# Properties predicted by machine learning for real and hypothetical materials

Calculations on vanadium(IV) fluoride in Cmcm, #63 with ML-HSE06 yield a birefringence of 0.090. Calculations on dithulium trisulfide in P2$_1$/m, #11 (temperature: 300 K) with ML-r2SCAN+rVV10 yield a phononic thermal diffusivity of 2.16 mm²/s. With ML-r2SCAN+U, we obtain for BaTbFe$_2$P$_2$O$_{10}$ in P$\bar{1}$, #2 a maximum phonon frequency of 1119 1/cm. With ML-r2SCAN+rVV10 shifted to the HSE06 gap, we obtain for plumbous fluoride in C2/m, #12 a Δn (long-wavelength limit) of 0.045.